Formula	Space group	Theory	Daylight through a 10 nm film [%]
Ba6Ge2As4Rh2Au5	R3m	ML-r2SCAN+rVV10	40
LaCu4Au	F-43m	ML-DFT-r2SCAN	23
BaPtCoGa2	C2/m	ML-DFT-r2SCAN	31
P6Ru5In	Immm	ML-DFT-r2SCAN	23
ScZr6Rh5	Immm	ML-DFT-r2SCAN	28
HfTe6Ge4	P-6m2	ML-DFT-r2SCAN	21
EuCo5Ga	R-3m	ML-DFT-r2SCAN	23
Zr6Ta9NbNi6Te2	I4/m	ML-DFT-r2SCAN	22
ScNi4Cu2	I4/mmm	ML-DFT-r2SCAN	21
Ca3La2Bi4	C2/m	ML-r2SCAN+rVV10	31
Ca2Pd4AlSn3	P-4m2	ML-DFT-r2SCAN	44
ordered Ca0.5Sr0.5B6	Fm-3m	ML-DFT-r2SCAN	58
Ni35Sb24Pd8Rh5	Imm2	ML-DFT-r2SCAN	31
HfCrBi2	P-3m1	ML-DFT-r2SCAN	24
ScCoZn2	Pmmn	ML-DFT-r2SCAN	21
Mo6AsTe6Br	P4/mbm	ML-r2SCAN+rVV10	28
Sc4PtMn3	Pmm2	ML-DFT-r2SCAN	33
Nb3In3Pd2Au	I213	ML-DFT-r2SCAN	21
Gd2Rh2Al3	C2/m	ML-DFT-r2SCAN	31
Sc3MgIn4	P4/mmm	ML-DFT-r2SCAN	21
GaAl2Sn	R3m	ML-DFT-r2SCAN	10
CoAu	Cmme	ML-DFT-r2SCAN	23
CaMg6In6	Immm	ML-DFT-r2SCAN	15
SrAu4Ga2Sn	R-3m	ML-DFT-r2SCAN	19